formula & space group & system & method & formation energy [eV] \\
\hline
As$_2$Ba$_5$O$_2$ & Ima2 & neutral As vacancy, under arsenic-rich conditions & ML-r2SCAN+U & 3.55 \\
Na$_2$O$_{11}$V$_4$ & C2/m & neutral Na vacancy, under sodium-rich conditions & ML-r2SCAN & 5.24 \\
CLa$_2$O$_7$Si & P-1 & neutral C vacancy, under carbon-rich conditions & ML-r2SCAN & 6.97 \\
O$_8$PtTh$_5$ & P-3m1 & neutral O vacancy, under oxygen-rich conditions & ML-r2SCAN & 6.23 \\
GdRu$_2$Si$_2$ & I4/mmm & neutral Ru vacancy, under ruthenium-rich conditions & ML-r2SCAN & 2.53 \\
Mo$_2$O$_{36}$Sc$_{18}$W & P-3 & neutral O vacancy, under oxygen-rich conditions & ML-PBEsol & 4.15 \\
BiCrO3 & Pnma & neutral Cr vacancy, Cr-rich & ML-r2SCAN+U & 6.45 \\
Ba2SrCa3Pd2 & Cmcm & neutral Ba vacancy, Ba-rich & ML-r2SCAN & 1.34 \\
NaSr2AlSb2Se & P2/m & neutral Se vacancy, Se-rich & ML-r2SCAN & 5.08 \\
LaLu$_7$O$_{12}$ & I2$_1$2$_1$2$_1$ & neutral O vacancy, under oxygen-rich conditions & ML-r2SCAN & 6.91 \\
Al$_8$Mn$_4$Nd & I4/mmm & neutral Al vacancy, under aluminum-rich conditions & ML-r2SCAN & 2.05 \\
K2HfO3 & P212121 & neutral K vacancy, K-rich & ML-r2SCAN & 4.14 \\